- non-crystalline Ti0.8Nb0.12Bi0.08O2.02: ML-r²SCAN+rVV10 (remark: a learned potential made the glass) formation energy -3.12 eV atom⁻¹
- Hf3AlCo13Ge7 (No. 166): ML-r²SCAN bulk modulus 192 GPa